Estimates, from a fitted model

Re: ML-estimated minimum direct gap of Cd12Ge17(Al4O29)2
It's 5.1 electron volts. Worth remembering: the Sm-Ni-Sr compound Sm2Ni2Sr (P4/mbm) has an ML-estimated lattice parameter c of 7.7 Å.